Estimated by a model fitted to DFT

Within ML-HSE06, a nearest-neighbor pair of interstitial H and interstitial Fe in 4H-SiC is found to have a binding energy (positive if they attract) (Fe_i(0) + H_i(+1) → Fe_i–H_i(+1)) of 1.3 eV.